Neural-network predictions

- amorphous SiO2/HfO2 with an oxide layer of 50% Al and 50% Hg: ML-DFT (r2SCAN) (remark: a learned potential made the glass; this method failed a lab check; the HfO2 is largely crystalline) threshold voltage shift -0.46 V
- amorphous SiO2/HfO2 with an oxide layer of 50% Li and 50% Zr: ML-DFT (r2SCAN) (remark: a learned potential made the glass; this method failed a lab check; the HfO2 is largely crystalline) threshold voltage shift -0.56 V
- a-SiO₂/(Ga,Pa)Ox/a-HfO₂ (Ga:Pa = 50:50 in the interlayer): ML-DFT (r2SCAN) (remark: a learned potential made the glass; this method failed a lab check; the HfO2 is largely crystalline) threshold voltage shift -0.03 V
- amorphous SiO2/HfO2 with an oxide layer of 75% Ga and 25% In: ML-DFT (r2SCAN) (remark: a learned potential made the glass; this method failed a lab check; the HfO2 is largely crystalline) threshold voltage shift 0.05 V
- a-SiO₂/(P,Mo)Ox/a-HfO₂ (P:Mo = 75:25 in the interlayer): ML-DFT (r2SCAN) (remark: a learned potential made the glass; this method failed a lab check; the HfO2 is largely crystalline) threshold voltage shift -0.46 V
- a-SiO₂/(Cs,Pb)Ox/a-HfO₂ (Cs:Pb = 75:25 in the interlayer): ML-DFT (r2SCAN) (remark: a learned potential made the glass; this method failed a lab check; the HfO2 is largely crystalline) threshold voltage shift -1.96 V
- amorphous SiO2/HfO2 with an oxide layer of 75% W and 25% Ta: ML-DFT (r2SCAN) (remark: a learned potential made the glass; this method failed a lab check; the HfO2 is largely crystalline) threshold voltage shift -0.22 V
- a-SiO₂/(Ag,Sr)Ox/a-HfO₂ (Ag:Sr = 75:25 in the interlayer): ML-DFT (r2SCAN) (remark: a learned potential made the glass; this method failed a lab check; the HfO2 is largely crystalline) threshold voltage shift -1.06 V
- a-SiO₂/(Sc,Y)Ox/a-HfO₂ (Sc:Y = 75:25 in the interlayer): ML-DFT (r2SCAN) (remark: a learned potential made the glass; this method failed a lab check; the HfO2 is largely crystalline) threshold voltage shift -0.19 V
- a-SiO₂/(Eu,Yb)Ox/a-HfO₂ (Eu:Yb = 50:50 in the interlayer): ML-DFT (r2SCAN) (remark: a learned potential made the glass; this method failed a lab check; the HfO2 is largely crystalline) threshold voltage shift -0.34 V
- a-SiO₂/protactinium oxide/a-HfO₂ heterostructure with an interlayer cation sheet density of 3.6×10¹⁴ cm⁻²: ML-DFT (r2SCAN) (remark: a learned potential made the glass; this method failed a lab check; the HfO2 is largely crystalline) threshold voltage shift -0.21 V
- amorphous SiO₂–HfO₂ dielectric stack incorporating an interlayer of uranium oxide: ML-DFT (r2SCAN) (remark: a learned potential made the glass; this method failed a lab check; the HfO2 is largely crystalline) threshold voltage shift -0.26 V